# Machine-learning estimates for real and hypothetical materials (not simulated directly)

At the ML-r²SCAN level, KTiMoO4(AsO4) [P3, No. 143] shows a formation energy of -2.2 eV/atom.
According to ML-r²SCAN with HSE06 band edges, Mg on Y's site in Y3Al5O12 [Ia-3d] (in the growth that favours it most) (remark: further charges may be stable) has a formation energy with Fermi level in mid gap of 0.8 eV.
At the ML-r²SCAN+rVV10 level, Ag(111)/ZrSi(111) (FeB type) (remark: this method failed a lab check) shows a work of separation of 2.1 J/m².
According to ML-r²SCAN with HSE06 band edges, the O vacancy in H25C14N4ClO7 [Cm, No. 8] (remark: further charges may be stable) has a transition level above valence band (+1/0) of 1.3 eV.
According to an ML model of the study of adsorption in HSE06 (starting from r²SCAN's structures), the (113) Ti3NbB4 surface [Amm2, No. 38] has an adsorption energy of H by HSE06 of -1.2 eV.
According to ML-r²SCAN, the (001) Ba3As4O13 surface [P4/mmm, No. 123] has an ionization potential of 5.5 eV.
According to ML-r²SCAN, the (001) YAu12 surface [I4/mmm, No. 139] has a surface energy of 0.9 J/m2.
According to ML-r²SCAN+rVV10 with HSE06 band edges, monoclinic AlNbO4(20-1) grown on rhombohedral CuAlO2(01-12) has a valence offset (film less substrate) of -1.5 eV.
According to ML-r²SCAN+rVV10 with HSE06 band edges, AgMg(110)/LiNbO3(11−20) (lithium niobate type) has an electron barrier of 0.6 eV.
According to ML-r²SCAN, the a-SiO2–crystalline Mo3AlC4 interface (remark: a learned potential made the glass; this method failed a lab check) has an effective work function of 4.0 eV.
According to ML-r²SCAN, the neutral Nb vacancy in Ti2NbSnN [Cmcm, No. 63] (at the Nb-rich extreme) has a formation energy of 2.0 eV.
According to ML-r²SCAN+rVV10, Ag2MnS3 [Cc, No. 9] has a bulk modulus of 59 GPa.